Machine-learning estimates, not calculations

1. P43212 Cu2S(101) on P4mm PbTiO3(100): ML-estimated r2SCAN+rVV10 work of separation (WoS) 0.58 J/m2
2. BaF2 (110) deposited on SrHBr (001): ML-estimated r2SCAN+rVV10 work of separation (WoS) 0.23 J/m2